None of the values below was calculated or measured; each is a machine-learned estimate of what the named method would yield. Some random noise has been added.

For a pair of adjacent defects in Ge (Fd-3m) comprising a single Co interstitial and Ba on a host lattice site, the pair binding energy (neutral charge states, negative if unbound) at the ML-estimated HSE06 level of theory is 2.1 eV.
For a defect pair in zinc-blende GaP with a single Mg atom replacing Ga next to a single Mn interstitial, the ML-estimated HSE06 binding energy (neutral pair relative to its separate neutral parts, positive if bound) is 2.41 eV.
The ML-estimated r2SCAN data give the relaxed separation work for Na(110) deposited over C impurities at 3.5e14 cm⁻² on tetragonal zirconia-type ZrO2(101) (remark: not checked against measurements) as about 0.8 J/m2.
For the first-neighbour pair formed by an extra Au atom between lattice sites and N at an interstitial site in Ge, ML-estimated HSE06 gives the binding energy (drop in energy from two distant neutral defects to one neutral pair) as 1.52 eV.
Note that the ML-estimated HSE06 total vacancy-dopant binding energy for the Sb2Mg2V complex in Si (Fd-3m) (remark: all defects neutral) is about 7.4 eV.
Question: For a defect pair in zinc-blende ZnS with substitutional Si on the S site next to the O_S substitutional defect (remark: all defects neutral), what is the pairwise binding energy in ML-estimated HSE06? Answer: 0.58 eV.
For the Ni(111)-on-tetragonal zirconia-type ZrO2(001) interface carrying Al at 0.20 monolayer coverage (remark: not checked against measurements), we find the ML-estimated r2SCAN work of separation after relaxation to be 1.1 J/m2.
At the ML-estimated r2SCAN level, the relaxed separation work (lower of the values for leaving the impurity on the film or on the substrate) for Au(111) on O-ended PtCoO2(0001) (delafossite structure) with 6.3 atoms of O per square nanometre where the two meet (remark: not checked against measurements) is about 0.1 J/m².
Our ML-estimated r2SCAN+rVV10 estimate of the relaxed separation energy per unit area for In(101) on sinoite-type Si2N2O(010) with H at a dose of 1.4e15 cm^-2 between them (remark: this method failed its lab check) is about 0.49 J/m².
Property: pair stabilization energy (energy saved by combining two neutral defects into a neutral complex); system: As on the Ti sublattice as a nearest neighbour of B at an interstitial site in anatase TiO2; ML-estimated HSE06 value: 1.3 eV.
